## ScTi₆Rh₇(10-10) surface [R-3, no. 148]
ML-r2SCAN results
WF: 3.95 eV

## Ti5Co2AuC5 [Pmma], (100) surface
ML-r2SCAN results
WF: 4.32 eV